Surrogate-model predictions for real and hypothetical materials (not first-principles results)

We ran ML-DFT-r2SCAN on TiIr₆Al₅ [Cmmm] and found that its imaginary dielectric function ε2 (interband only) at 5 eV is 9.9.
We ran ML-DFT-r2SCAN on BaCuMnS₃ [P2₁/m] and found that its spin polarisation of the current is 97 %.